Machine-learning estimates, not calculations

With estimated r2SCAN+rVV10, we obtain for a film of fcc Pd(111) on γ′-Cu3Al(001) an interfacial work of separation of 3.87 J m⁻².
With estimated r2SCAN+rVV10, we obtain for a film of C15 HfMo2(110) on fcc Rh(110) an interfacial work of separation of 6.27 J m⁻².
With estimated r2SCAN+rVV10, we obtain for Pm-3m HfIr3(100) on Fm-3m Yb(100) an interfacial work of separation of 3.49 J m⁻².
With estimated r2SCAN+rVV10, we obtain for Ti(0001) bonded to Ti-terminated Ti2AlN(0001) (remark: this method has passed no lab check, and failed one on pairs that react) an interfacial work of separation of 4.62 J m⁻².